Machine-learning estimates, not calculations

Q: What does ML-predicted r2SCAN+rVV10 give for Fm-3m VH2(111) on P63/mmc Ru(10-11)?
A: The work of separation (WoS) is 4.3 J/m^2.

Q: What does ML-predicted r2SCAN+rVV10 give for LaRh(010) on top of Sr₃V₂O₈(0001) (remark: this method failed a lab check: work of separation)?
A: The work of separation (WoS) is 1 J/m^2.

Task: estimate the ML-predicted r2SCAN+rVV10 result for Yb(110) on top of Rh(111).
Answer: work of separation (WoS) 3 J/m^2

Q: What does ML-predicted r2SCAN+rVV10 give for Fm-3m Ag(111) on Pm-3m YPt3(111)?
A: The work of separation (WoS) is 2.8 J/m^2.

Q: What does ML-predicted r2SCAN+rVV10 give for Fm-3m Pb(100) on Pm-3n Mo3Ge(100)?
A: The work of separation (WoS) is 2.4 J/m^2.

Task: estimate the ML-predicted r2SCAN+rVV10 result for V₃Sn(100) on top of HfN(100).
Answer: work of separation (WoS) 3.1 J/m^2

Q: What does ML-predicted r2SCAN+rVV10 give for RuB₂(110) on top of HfRu(111)?
A: The work of separation (WoS) is 4.5 J/m^2.

Task: estimate the ML-predicted r2SCAN+rVV10 result for MgSb₂O₆(100) on top of ScPdSb(110).
Answer: work of separation (WoS) 2.7 J/m^2

Task: estimate the ML-predicted r2SCAN+rVV10 result for BAs(110) on top of BaBiO₃(101̄).
Answer: work of separation (WoS) 2.1 J/m^2

Task: estimate the ML-predicted r2SCAN+rVV10 result for a Cu(001) coating on CuAl2-structured Mo₂B(101) (remark: this method has passed no lab check, and failed one on pairs that react).
Answer: interfacial cleavage energy 3.7 J/m^2

Task: estimate the ML-predicted r2SCAN+rVV10 result for Pnma Co2Si(100) on P63mc InN(10-10) (remark: this method failed a lab check: work of separation).
Answer: work of separation (WoS) 2.6 J/m^2

Task: estimate the ML-predicted r2SCAN+rVV10 result for Pb(100) on top of cubic SrZrO₃(110) (remark: this method failed a lab check: work of separation).
Answer: work of separation (WoS) 0.5 J/m^2

Q: What does ML-predicted r2SCAN+rVV10 give for P-3m1 Sb2Te(0001) on P63/mmc CuS(0001)?
A: The work of separation (WoS) is 0.7 J/m^2.

Task: estimate the ML-predicted r2SCAN+rVV10 result for a CuPd(110) coating on molybdenum disilicide-structured WSi₂(110) (remark: this method has passed no lab check, and failed one on pairs that react).
Answer: interfacial cleavage energy 3.9 J/m^2

Q: What does ML-predicted r2SCAN+rVV10 give for NdZn(100) on top of TaP(001)?
A: The work of separation (WoS) is 3.7 J/m^2.

Task: estimate the ML-predicted r2SCAN+rVV10 result for Pt(100) on top of LaPd₃(110).
Answer: work of separation (WoS) 3.8 J/m^2

Task: estimate the ML-predicted r2SCAN+rVV10 result for Ag₂SiO₃(001) on top of BAsO₄(100).
Answer: work of separation (WoS) 1.6 J/m^2

Q: What does ML-predicted r2SCAN+rVV10 give for P63/mmc PdTe(10-10) on Cmcm SrSn(010)?
A: The work of separation (WoS) is 1.1 J/m^2.

Task: estimate the ML-predicted r2SCAN+rVV10 result for Pm-3n W(110) on R-3m KBiS2(10-14) (remark: this method failed a lab check: work of separation).
Answer: work of separation (WoS) 3 J/m^2

Task: estimate the ML-predicted r2SCAN+rVV10 result for Pm-3m VRh3(100) on P63mc InN(11-20) (remark: this method failed a lab check: work of separation).
Answer: work of separation (WoS) 3.4 J/m^2

Task: estimate the ML-predicted r2SCAN+rVV10 result for a Sr(001) coating on Nb-ended 211 MAX-structured Nb₂AlC(0001) (remark: this method has passed no lab check, and failed one on pairs that react).
Answer: interfacial cleavage energy 1.9 J/m^2

Q: What does ML-predicted r2SCAN+rVV10 give for Cr₃C₂(001) on top of NdOCl(001) (remark: this method failed a lab check: work of separation)?
A: The work of separation (WoS) is 0.9 J/m^2.

Q: What does ML-predicted r2SCAN+rVV10 give for a NiAl(110) coating on ruthenium diboride-structured RuB₂(210) (remark: this method has passed no lab check, and failed one on pairs that react)?
A: The interfacial cleavage energy is 3.2 J/m^2.

Q: What does ML-predicted r2SCAN+rVV10 give for Sb₂Te(0001) on top of ScGe(001)?
A: The work of separation (WoS) is 0.8 J/m^2.